Formula & Space group & System & Functional & Remark & Result \\
\hline
crystalline IrRu on amorphous HfO2 & - & - & ML-DFT (r2SCAN) & a learned potential made the glass; this method failed a lab check & WF_eff 4.79 eV \\
F$_6$Fr$_3$Lu & I4/m, tetragonal & - & ML-DFT (r2SCAN) & - & effective hole mass 9.8 m₀ \\
ML tungsten disulfide in contact with niobium carbide (100) & - & - & ML-r2SCAN+rVV10 with HSE06 band edges & this method failed a lab check & Φ$_{Bn}$ 0.23 eV \\
amorphous Sn53As40Si7 oxide & - & - & ML-r2SCAN+rVV10 & a learned potential made the glass & per-atom formation energy -1.73 eV atom⁻¹ \\
ML hafnium diselenide in contact with titanium(11$\bar{2}$0) & - & - & ML-r2SCAN+rVV10 & - & energy per unit area to separate the interface into unrelaxed slabs 2.80 J/m2 \\
As$_2$La$_3$Te & Immm, orthorhombic & (105) facet & ML-r2SCAN+rVV10 & - & surface energy γ 0.80 J/m2 \\
B$_6$MgO$_{12}$Pb$_2$ & R$\bar{3}$, rhombohedral & - & ML-DFT (r2SCAN) & without LO-TO splitting & maximum zone-center phonon frequency (no LO-TO splitting) 1501 1/cm \\
amorphous SiO2/HfO2 with an oxide layer of 50% Ge and 50% Sr & - & - & ML-DFT (r2SCAN) & a learned potential made the glass; this method failed a lab check; the HfO2 is largely crystalline & ΔV$_{th}$ -0.633 V \\
InAl2Hg9 & I41/amd & - & ML-DFT (r2SCAN) & - & shear modulus μ 6.5 GPa \\
amorphous GaGeTeSe (atomic ratio Ga:Ge:Te:Se = 9:20:38:33) & - & - & ML-DFT (r2SCAN) & a learned potential made the glass & static dielectric constant ε$_0$ 17.5 \\
AlCOSc & P6$_3$mc, hexagonal & Ti$_{\mathrm{Al}}$ center & ML-hybrid DFT (HSE06) & further charges may be stable & (-/0) level relative to the valence band maximum 2.15 eV \\
amorphous Si$_{22.8}$Al$_{9.3}$P$_{2.4}$O$_{65.5}$ & - & - & ML-DFT (r2SCAN) & a learned potential made the glass & static dielectric constant ε$_0$ 4.43 \\